Estimated by a model fitted to DFT

According to ML-r2SCAN+rVV10, MgF₂(110) (rutile structure) with a K(110) overlayer (remark: this method failed a lab check: a work of adhesion's change between two substrates) has an ideal work of separation (W_sep) of 0.43 J/m^2. According to ML-r2SCAN+rVV10, the AgScO₂(0001)/NaF(100) interface has a separation work of 0.49 J/m^2. At the ML-r2SCAN+rVV10 level, P21/c MoO2(100) on I4/mmm Pa(101) shows a separation work of 4.19 J/m^2. At the ML-r2SCAN+rVV10 level, the TmAu(100)/Ta₅Ge₃(110) interface shows a separation work of 3.5 J/m^2. According to ML-r2SCAN+rVV10, the TlInS₂(0001)/Ag₃AsS₄(010) interface has a separation work of 0.36 J/m^2. According to ML-r2SCAN+rVV10, I41md NbP(103) on Im-3m Mo(110) has a separation work of 4.27 J/m^2. At the ML-r2SCAN+rVV10 level, the LaMg₂(111)/cubic TaN(100) interface shows a separation work of 2.09 J/m^2. According to ML-r2SCAN+rVV10, the La₂O₂Te(101)/KZnF₃(100) interface has a separation work of 1.24 J/m^2. According to ML-r2SCAN+rVV10, the RuO₂(100)/InSb(110) interface (remark: this method failed a lab check: work of separation) has a separation work of 1.43 J/m^2. At the ML-r2SCAN+rVV10 level, P312 SrGeTeO6(11-22) on F-43m AlSb(111)A shows a separation work of 2.15 J/m^2. According to ML-r2SCAN+rVV10, the YPd₃(100)/Co₂FeAl(100) interface has a separation work of 4.58 J/m^2. At the ML-r2SCAN+rVV10 level, the YPt₂(111)/NbSi₂(0001) interface shows a separation work of 3.85 J/m^2. According to ML-r2SCAN+rVV10, R-3c Ni3C(01-12) on P63/mmc Dy(10-11) has a separation work of 3.88 J/m^2. According to ML-r2SCAN+rVV10, the YZn(110)/SiO₂(001) (I4̄2d) interface (remark: this method failed a lab check: work of separation) has a separation work of 2.66 J/m^2. According to ML-r2SCAN+rVV10, the NbGe₂(101̄1)/rhombohedral InSe(0001) interface (remark: this method failed a lab check: work of separation) has a separation work of 0.44 J/m^2. According to ML-r2SCAN+rVV10, the CoAl(110)/InGaP₂(100) [zincblende (110)] interface (remark: this method failed a lab check: work of separation) has a separation work of 2.19 J/m^2. At the ML-r2SCAN+rVV10 level, the YNi₂(100)/MgBe₂N₂(0001) interface (remark: this method failed a lab check: work of separation) shows a separation work of 1.62 J/m^2. At the ML-r2SCAN+rVV10 level, Pm-3m TiRu(110) on Pm-3n Nb3Te(110) shows a separation work of 4.82 J/m^2. At the ML-r2SCAN+rVV10 level, P63/mmc Sr(0001) on Fm-3m ZrO2(110) (remark: this method failed a lab check: work of separation) shows a separation work of 1.36 J/m^2. According to ML-r2SCAN+rVV10, the RbAu(110)/BP(110) interface has a separation work of 0.89 J/m^2. According to ML-r2SCAN+rVV10, Cmcm LaRh(010) on Cmcm ScSi(001) has a separation work of 1.44 J/m^2. At the ML-r2SCAN+rVV10 level, the LaSe(100)/cubic TaN(100) interface shows a separation work of 1.22 J/m^2. At the ML-r2SCAN+rVV10 level, the Mg₃NF₃(100)/cubic CuI(100) interface shows a separation work of 0.78 J/m^2. According to ML-r2SCAN+rVV10, I-4 Zr3Te(100) on Cmcm HfSi2(010) has a separation work of 3.51 J/m^2.